Predictions of a model fitted to DFT.

[ML-r2SCAN+rVV10] 1L-SnS2 contacted by Ru(10-10): work of separation without relaxation = 7.22 J/m2